compound  space group  theory  result
Bi3 In1 Se6  R3m  ML-r2SCAN and r2SCAN+rVV10  ε_∞ 14
PbZnS2  I4122  ML-r²SCAN  electronic part of the relative permittivity at the r²SCAN level 8
Ca1 Fe1 O6 Si2  C2/c  ML-r2SCAN+U and HSE06  ε_∞ 3.0
La1 N1 O1 Sr1  R3m  ML-r2SCAN+U and HSE06  ε_∞ 5.1
Ag2 Se4 Si1 Sr1  I-42m  ML-r²SCAN  electronic part of the relative permittivity at the r²SCAN level 6.8
Cu1 O6 Se1 Te1  P-4m2  ML-r²SCAN  electronic part of the relative permittivity at the r²SCAN level 5.2
Al12 In4 Li2 S19 Se9 Tl6  C2  ML-r²SCAN  ε_∞ 5.3
Bi1 P2 S3 Sb1 Se3  I4/mmm  ML-r²SCAN  ε_∞ 9
ordered SrSe0.5S0.5  I-42d  ML-r²SCAN  electronic part of the relative permittivity at the r²SCAN level 4.1
Ba1 Se1  Pnma  ML-r2SCAN and r2SCAN+rVV10  ε_∞ 5.2
O6 Ra1 Ru2  P-31m  ML-HSE  ε_∞ 5.9
Mo1 O7 Te2  Pmn21  ML-r²SCAN  electronic part of the relative permittivity at the r²SCAN level 4.4
B2 Gd1 O6 Sc1  R-3  ML-HSE  ε_∞ 3.3
CaSnN2  Pca21  ML-r2SCAN and r2SCAN+rVV10  ε_∞ 5.6
Li2Mg2Sc3Ge3IO12  P3m1  ML-HSE  ε_∞ 3.7
Gd5Bi10Se8I5O12  P-1  ML-r²SCAN  electronic part of the relative permittivity at the r²SCAN level 8
ZnFeBPt3O9  R-3c  ML-HSE  ε_∞ 7.6
S7 Sn1 Y4  Cm  ML-r²SCAN  ε_∞ 7.4
Ba1 Se6 Sn1 Y2  C2/m  ML-r²SCAN  ε_∞ 6.5
Bi1 O6 Pd1 Sb1  P312  ML-HSE  ε_∞ 6.1
Na6 Nb1 O8 Ta1  P-1  ML-HSE  ε_∞ 3.1
Ag2 Ca1 O5 Y2  P21/c  ML-r²SCAN  electronic part of the relative permittivity at the r²SCAN level 4.4
SrCaW2O8  I-4m2  ML-r²SCAN  electronic part of the relative permittivity at the r²SCAN level 3.0
Pb1 Se4 Sr3  Cmmm  ML-r²SCAN  electronic part of the relative permittivity at the r²SCAN level 6.0